Machine-learning estimates, not calculations

ML-predicted HSE06 run on theta-Al2O3 (space group C2/m), Ge_Al-C_i complex finished: binding energy (positive if they attract) (between neutral defects) = 1.87 eV
ML-HSE06 run on 4H-SiC (space group P63mc), As_C-As_Si complex finished: binding energy (positive if they attract) (As_C(+1) + As_Si(+1) + 2 e⁻ → As_C–As_Si(0)) = 0.47 eV
ML-estimated HSE06 run on low quartz (SiO2), As_O-Sn_Si complex (remark: shallow levels aren't counted) finished: transition level above valence band (+4/+3) = 0.56 eV
ML-HSE06 run on wurtzite GaN (space group P63mc), Ga_N-V_N complex (remark: shallow levels aren't counted) finished: transition level below conduction band (+2/+1) = 1.91 eV
ML-predicted HSE06 run on m-HfO2, Na_Hf-Zr_Hf complex (remark: shallow levels aren't counted) finished: transition level above valence band (0/-1) = 0.85 eV